Predictions of a model fitted to DFT (not simulated directly):

Hf5IrSb2 (I4/mcm, no. 140), (2 1 0) surface by ML-r²SCAN -> surface energy γ 1.5 J m-2
CrRu4Ti3 (I4/mmm, no. 139), (1 1 6) surface by ML-GGA-PBEsol -> surface energy γ 3.0 J m-2